tetragonal TbCe2B2 (I4/mmm, no. 139) / ML-r2SCAN / elastic shear modulus 34.8 GPa
tetragonal Na2GeI4 (I4/mmm, no. 139) / ML-HSE06 / predicted E_gap 1.55 eV